According to ML-r2SCAN+D3, amorphous germanium-silicon-antimony-tellurium-selenium (23 at.% Ge, 5 at.% Si, 5 at.% Sb, 51 at.% Te and 16 at.% Se) (remark: a learned potential made the glass) has a formation energy of 0.0 eV/atom.

According to ML-r2SCAN+D3, amorphous Ga7Sb7Se73S13 (remark: a learned potential made the glass) has a formation energy of 0.0 eV/atom.

At the ML-r2SCAN level, amorphous Sr14.1Si11.2Ta10.9O63.8 (remark: a learned potential made the glass) shows a formation energy of -3.1 eV/atom.

At the ML-r2SCAN+D3 level, amorphous magnesium-germanium-antimony-tellurium (6 at.% Mg, 5 at.% Ge, 27 at.% Sb and 62 at.% Te) (remark: a learned potential made the glass) shows a formation energy of -0.1 eV/atom.

According to ML-r2SCAN, amorphous Te31Ta3.8O52.1N13 (remark: a learned potential made the glass) has a formation energy of -1.4 eV/atom.

According to ML-r2SCAN, amorphous Ga22.4Al11.6Ta7.5O36.3N22.2 (remark: a learned potential made the glass) has a formation energy of -1.9 eV/atom.

According to ML-r2SCAN+D3, amorphous Ge13Sb6As6Se75 (remark: a learned potential made the glass) has a formation energy of -0.1 eV/atom.

At the ML-r2SCAN+D3 level, amorphous aluminum-antimony-selenium-sulfur (12 at.% Al, 36 at.% Sb, 12 at.% Se and 40 at.% S) (remark: a learned potential made the glass) shows a formation energy of -0.4 eV/atom.

According to ML-r2SCAN, amorphous Ge15.8Al14Y7O63.2 (remark: a learned potential made the glass) has a formation energy of -2.8 eV/atom.

At the ML-r2SCAN+D3 level, amorphous germanium-arsenic-antimony (64 at.% Ge, 33 at.% As and 3 at.% Sb) (remark: a learned potential made the glass) shows a formation energy of -0.1 eV/atom.

According to ML-r2SCAN+D3, amorphous gallium-germanium-arsenic-tellurium-selenium (7 at.% Ga, 10 at.% Ge, 16 at.% As, 34 at.% Te and 33 at.% Se) (remark: a learned potential made the glass) has a formation energy of -0.1 eV/atom.

At the ML-r2SCAN level, amorphous Sb63Sc37 oxynitride with 30% N (remark: a learned potential made the glass) shows a formation energy of -1.8 eV/atom.